Machine-learning estimates, not calculations

Calculations on AuSn₄ (010) with an YIr₂ (111) overlayer with surrogate r2SCAN+rVV10 yield an ideal work of separation of 3.1 J m-2.
With surrogate r2SCAN+rVV10, we obtain for nickel (111) on a niobium nitride (110) substrate (remark: this method has passed no lab check, and failed one on pairs that react) an ideal work of separation of 3.6 J m-2.